# Neural-network predictions

| Formula | Theory | Remark | Result |
|---|---|---|---|
| InAs₀.₁₂₅P₀.₅₆₂₅Sb₀.₃₁₂₅/InAs₀.₂₅P₀.₄₃₇₅Sb₀.₃₁₂₅ heterojunction (substrate: GaSb(110)) | ML-HSE06 with spin–orbit coupling | this method failed a lab check | electron barrier from InAs₀.₁₂₅P₀.₅₆₂₅Sb₀.₃₁₂₅ into InAs₀.₂₅P₀.₄₃₇₅Sb₀.₃₁₂₅ -0.04 eV |
| InAs₁₋ₓPₓ (x = 0.1875)/In₀.₉₃₇₅Al₀.₀₆₂₅As₀.₄₃₇₅Sb₀.₅₆₂₅ heterojunction (substrate: GaSb(110)) | ML-HSE06 with spin–orbit coupling | this method failed a lab check | electron barrier from InAs₀.₈₁₂₅P₀.₁₈₇₅ into In₀.₉₃₇₅Al₀.₀₆₂₅As₀.₄₃₇₅Sb₀.₅₆₂₅ 0.44 eV |